Machine-learning estimates, not calculations

With estimated HSE06, we obtain for the As–O complex (As_{O}–O_{i}) in quartz (SiO2) (space group P3221, No. 154) (remark: shallow levels aren't counted) a transition level above valence band (+1/0) of 3.32 eV. With ML-estimated HSE06, we obtain for the Mg–W complex (Mg_{Ga}–W_{Ga}) in β-Ga2O3 (remark: shallow levels aren't counted) a transition level above valence band (+2/+1) of 2.19 eV. Calculations on the As–Se complex (As_{Si}–Se_{N}) in Si2N2O (space group Cmc21, No. 36) with surrogate HSE06 (remark: shallow levels aren't counted) yield a transition level above valence band (+2/0) of 2.45 eV. With surrogate HSE06, we obtain for the C–Re complex (C_{Ga}–Re_{Ga}) in zincblende GaAs (space group F-43m, No. 216) (remark: shallow levels aren't counted) a transition level above valence band (+3/+2) of 0.03 eV. With surrogate HSE06, we obtain for the Cu–vacancy complex (Cu_{Hf}–Va_{O}) in zircon-type HfSiO4 (remark: shallow levels aren't counted) a transition level above valence band (0/-1) of 2.4 eV. With ML-predicted HSE06, we obtain for the B–vacancy complex (B_{W}–Va_{W}) in 2H-WSe2 (space group P63/mmc, No. 194) (remark: shallow levels aren't counted) a transition level above valence band (0/-1) of 0.45 eV. Calculations on Cl on N's site next to Nb on Al's site in wurtzite AlN (space group P63mc) with estimated HSE06 (remark: shallow levels aren't counted) yield a transition level above valence band (+1/0) of 4.24 eV. With surrogate HSE06, we obtain for Cu on B's site next to Ta on B's site in h-BN (space group P63/mmc) (remark: shallow levels aren't counted) a transition level above valence band (-1/-2) of 4.69 eV. With estimated HSE06, we obtain for the Ca–Co complex (Ca_{Ge}–Co_{i}) in zincblende Si0.5Ge0.5 (space group F-43m, No. 216) (alloy in an ordered configuration) (remark: shallow levels aren't counted) a transition level above valence band (+1/0) of 0.2 eV. With surrogate HSE06, we obtain for Na on Al's site next to Y on Al's site in α-Al2O3 (space group R-3c) (remark: shallow levels aren't counted) a transition level above valence band (0/-1) of 1.31 eV. With ML-HSE06, we obtain for interstitial Cr next to interstitial Cu in wurtzite GaN (space group P63mc) (remark: shallow levels aren't counted) a transition level above valence band (+4/+3) of 0.09 eV. Calculations on the Te–vacancy complex (Te_{O}–Va_{Hf}) in ordered Hf0.5Zr0.5O2 (space group Pc, No. 7) (alloy in an ordered configuration) with estimated HSE06 (remark: shallow levels aren't counted) yield a transition level above valence band (+4/+2) of 1.64 eV.